Please note that all values here are machine-learned estimates of the indicated method's results, not actual calculations or measurements. Some random noise has been added.

Result for interstitial Ti sitting between the Ru2Si (Co2Si type) film and the Ge(111) surface (remark: an idealized interface), surrogate r2SCAN level, segregation energy (final minus initial energy as the dopant leaves the semiconductor interior for the best interface site): about -3.14 eV.
Here the interfacial dopant segregation energy for a single Se atom replacing Ge sitting between the Pt2Ge (Fe2P type) film and the Ge(111) surface (remark: an idealized interface) is given by surrogate r2SCAN as -1.5 eV.
Modelling the W interstitial where Mo3Ge (A15) meets Si(110) (remark: an idealized interface) with surrogate r2SCAN, one finds that the interface segregation energy (lowest-energy interface site minus semiconductor bulk site) is -3.3 eV.
Turning to the Cd/Si(110) heterointerface hosting a single Pt interstitial (remark: an idealized interface), the surrogate r2SCAN bulk-to-interface transfer energy (dopant energy at the best interface site minus that in the semiconductor) amounts to -1.79 eV.
Estimated interfacial segregation energy (energy at the preferred interface site, taking the semiconductor interior as zero) for a substitutional C atom in the interfacial region of NbAu2/Si(111) (remark: an idealized interface) (surrogate r2SCAN): -0.06 eV.
The segregation energy (minimum dopant energy over interface sites minus its energy within the semiconductor) for an interface between Sc5Si3 (Mn5Si3 type) and SiGe(100) containing an extra W atom between lattice sites (remark: an idealized interface), according to surrogate r2SCAN, is -2.09 eV.
